These calculated values have been blurred a little, so none is exact.

According to approximate HSE06, the ΔEm for 3D migration for diffusion of interstitial Mn in diamond-cubic Si (Fd-3m, neutral, unpaired electrons: 3) (remark: The lowest form's or the saddle's largest moves, in the smaller cell and then in HSE06, add up to over 0.8 Å, so HSE06's value is less sure) equals about 0.63 eV.
At the approximate HSE06 level, the energy barrier for migration along [0 1 0] for V_Al-mediated Hf_Al diffusion in θ-Al2O3 (C2/m, -2 charge state) is about 2.83 eV.
Method: approximate HSE06; property: ΔEm for 3D migration; structure: Zn migration by the interstitial mechanism in SiGe (F-43m, ordered zinc-blende, charge 0); value: 1.6 eV.
For the ΔEm for migration in the (0 0 1) plane of diffusion of interstitial Na in hexagonal BN (P63/mmc, +1 charge state), approximate HSE06 yields about 0.3 eV.
With exchange and correlation described by approximate r2SCAN, the ΔEm for 3D migration for diffusion of interstitial Si in zinc blende AlAs (F-43m, neutral) (remark: At the highest saddle the closed shell isn't the lowest electronic state; If the spin changes on the way, to 2 unpaired electrons, the barrier in r2SCAN could be as low as 0.52 eV) is about 0.7 eV.
Within approximate HSE06, the ΔEm for 3D migration for diffusion of interstitial Fe in diamond-cubic Si (Fd-3m, +1 charge state, unpaired electrons: 3) (remark: The lowest form's or the saddle's largest moves, in the smaller cell and then in HSE06, add up to over 0.8 Å, so HSE06's value is less sure) comes to about 0.00 eV.
